# Properties predicted by machine learning for materials that may not exist (not calculations)

[ML-r2SCAN+rVV10] silver perrhenate (AgReO₄) in Pmma, (011) surface: ionization energy = 6.97 eV
[ML-DFT (r2SCAN)] ZrTiO4 in I41md, (100) surface: ionization energy = 7.63 eV
[ML-r2SCAN+rVV10] BaAuGaS3 in Cmcm, (130) surface: ionization energy = 4.69 eV
[ML-r2SCAN+rVV10] C₉H₁₆ClCuNO₈ in P1̄, (001) surface: ionization energy = 5.76 eV
[ML-DFT (r2SCAN)] SrSi₄O₉ in P321, (011̄1) surface: ionization energy = 6.97 eV
[ML-DFT (r2SCAN)] AgZn2KO4 in C2/m, (11-1) surface: ionization energy = 4.48 eV
[ML-DFT (r2SCAN)] Mg3Ta2O8 in C2/c, (100) surface: ionization energy = 6.41 eV
[ML-DFT (r2SCAN)] mercury titanate (HgTiO₃) in R3̄, (0001) surface: ionization energy = 6.08 eV
[ML-r2SCAN+rVV10] RbBiSe₂ in P6₃/mmc, (101̄3) surface: ionization energy = 4.40 eV
[ML-DFT (r2SCAN)] Mn₅Sc₁₂N₁₂Se₅ in P1̄, (001) surface: ionization energy = 4.49 eV
[ML-r2SCAN+rVV10] K₃Rb₃As₂S₈ in Fddd, (010) surface: ionization energy = 4.31 eV
[ML-DFT (r2SCAN)] PbLu₂F₈ in C2/m, (201̄) surface: ionization energy = 8.27 eV
[ML-r2SCAN+rVV10] neodymium oxycarbonate (Nd₂O₂(CO₃)) in Cmcm, (110) surface (remark: 4f levels left out): ionization energy = 6.37 eV
[ML-DFT (r2SCAN)] CsNbN2 in I-42d, (101) surface: ionization energy = 2.60 eV
[ML-DFT (r2SCAN)] Ca₃Eu₃Al₂C₃N₆Cl₁₂ in P2₁, (100) surface: ionization energy = 3.36 eV
[ML-r2SCAN+U] Mg2FeReO6 in P21/c, (11-3) surface: ionization energy = 4.93 eV
[ML-DFT (r2SCAN)] TiSn6O8 in I-4, (105) surface: ionization energy = 5.21 eV
[ML-DFT (r2SCAN)] Ra₅O₂(PO₃)(PO₄) in P2₁, (100) surface: ionization energy = 2.62 eV
[ML-DFT (r2SCAN)] CuCdGaS₃ in C222₁, (011) surface: ionization energy = 5.44 eV
[ML-DFT (r2SCAN)] Na₅PO₅ in C2/c, (010) surface: ionization energy = 3.35 eV
[ML-DFT (r2SCAN)] RbNaTe in P4/nmm, (001) surface: ionization energy = 3.34 eV
[ML-DFT (r2SCAN)] MgZrAs₂O₈ in Immm, (100) surface: ionization energy = 7.97 eV
[ML-DFT (r2SCAN)] La₃AlSe₆ in Cmc2₁, (010) surface: ionization energy = 5.44 eV
[ML-r2SCAN+rVV10] Ca₂CdBr₆ in P3̄, (0001) surface: ionization energy = 7.70 eV
[ML-DFT (r2SCAN)] CoSi₃P₃ in Cm, (201̄) surface: ionization energy = 5.27 eV
[ML-r2SCAN+rVV10] Ca9HfSi2As3N7 in P-1, (-112) surface: ionization energy = 3.13 eV
[ML-DFT (r2SCAN)] RbCuTeS₃ in Cmcm, (010) surface: ionization energy = 3.01 eV
[ML-DFT (r2SCAN)] Be₄Ga₂As₃I₅ in Pmm2, (010) surface: ionization energy = 5.20 eV
[ML-DFT (r2SCAN)] lutetium scandate (LuScO₃) in Pnma, (112) surface: ionization energy = 6.35 eV
[ML-DFT (r2SCAN)] Sb₈SiF₆ in P422, (101) surface: ionization energy = 5.19 eV
[ML-DFT (r2SCAN)] LaAu₃O₆ in C2/c, (101̄) surface: ionization energy = 6.13 eV
[ML-DFT (r2SCAN)] TaTiAlO₆ in Pbcn, (110) surface: ionization energy = 7.69 eV